Machine-learning estimates for possibly hypothetical materials.

Compound & Symmetry & Case & Theory & Remark & Result \\
\hline
intermetallic ZrV$_{4}$Pt$_{5}$ & Pmma, No. 51 & - & ML-DFT-r2SCAN & - & slope of ln(magnetic moment) vs. ln(volume) 2.90 \\
Se$_{28}$H$_{28}$Cu$_{2}$I$_{2}$N$_{6}$Au$_{2}$ & P-1, No. 2 & - & ML-r2SCAN + spin-orbit coupling & - & energy separation of the spin-split conduction bands 0.0 meV \\
NaMgP (sodium magnesium phosphide) & F-43m, No. 216 & (210) face, from the bulk band edges & ML-DFT-r2SCAN & - & EA 1.73 eV \\
intermetallic Tb$_{2}$Ni$_{2}$Sn & P4/mbm, No. 127 & - & ML-DFT-r2SCAN & - & imaginary part of the interband dielectric function at 1 eV 35.0 \\
Cu2MgGeSeS3 & Cm & Li on Mg's site & ML-DFT-HSE06 & further charges may be stable & (0/−1) CTL below the CBM 1.78 eV \\
intermetallic Pd$_{3}$Au$_{12}$Mg & P4/mmm, No. 123 & - & ML-DFT-r2SCAN & - & localised surface plasmon Q factor (−ε$_{1}$/ε$_{2}$) for 633 nm light 0.72 \\
intermetallic Hf$_{3}$Ti$_{4}$Sn$_{2}$ & C2/m, No. 12 & - & ML-DFT-r2SCAN & - & daylight transmission at 10 nm thickness 22.5 % \\
YSeF & C2/m, No. 12 & - & ML-r2SCAN + spin-orbit coupling & - & energy separation of the spin-split conduction bands 0.0 meV \\